Estimates, from a fitted model

BaTm2Ti2Ni6Ge4 has an ML-estimated elastic stiffness constant C33 of 180 GPa at room temperature.
Pr0.8Ce0.2CoSi3 has an ML-estimated elastic stiffness constant C33 of 220 GPa at room temperature.